Rough figures, taken from calculations and perturbed at random

crystal; system; method; remark; ε(+4/+3) − E_V [eV]
monoclinic HfO2; N_O-Sc_Hf pair; approximate HSE06; "N_O–Sc_Hf(+4) has rearranged away from the named sites; N_O–Sc_Hf(+3) has rearranged away from the named sites"; 0.8